Machine-learning estimates, not calculations

Pmmn Cu3Al(100) on I4/mcm Fe2B(211)
functional: surrogate r2SCAN+rVV10
work of separation: 3.4 J/m²

Au(111) on YTaO4(−111) (M′-fergusonite structure)
functional: surrogate r2SCAN+rVV10
remark: this method failed a lab check: a work of adhesion's change between two substrates
work of separation: 0.6 J/m²

Fm-3m Pt(100) on F-43m GaP(110)
functional: surrogate r2SCAN+rVV10
remark: this method failed a lab check: work of separation
work of separation: 3.7 J/m²

P-3m1 Ti2O(10-10) on top of Pm-3m YPd3(111)
functional: surrogate r2SCAN+rVV10
work of separation: 4.2 J/m²

Pm-3m LaZn(110) on Fd-3m MgSc2S4(110)
functional: surrogate r2SCAN+rVV10
remark: this method failed a lab check: work of separation
work of separation: 1.4 J/m²

Fddd Ag2SO4(011) on top of Fm-3m NaBr(110)
functional: surrogate r2SCAN+rVV10
work of separation: 0.9 J/m²

Fm-3m LiCl(100) on top of Fm-3m Rb2Te(111)
functional: surrogate r2SCAN+rVV10
work of separation: 0.2 J/m²

F-43m InSb(111)B on P-3m1 Mg3Sb2(10-11)
functional: surrogate r2SCAN+rVV10
work of separation: 0.9 J/m²